Estimates for ideal, clean interfaces

We ran ML-r²SCAN+rVV10 on Cmcm YGe3(021) on R-3m LiPb(10-11) and found that its ideal work of separation (W_sep) is 1.31 J m⁻².

We ran ML-r²SCAN+rVV10 on RbCl(110) [Fm-3m] covered by Li2AgSb(110) [F-43m] and found that its ideal work of separation (W_sep) is 0.57 J m⁻².

We ran ML-r²SCAN+rVV10 on MgPd(111) [Pm-3m] covered by Rh(111) [Fm-3m] and found that its ideal work of separation (W_sep) is 3.35 J m⁻².

We ran ML-r²SCAN+rVV10 on CuZn(110) on Zr-ended SrZrO3(010) (orthorhombic perovskite structure) (remark: this method failed a lab check: a work of adhesion's change between two substrates) and found that its separation work is 1.04 J m⁻².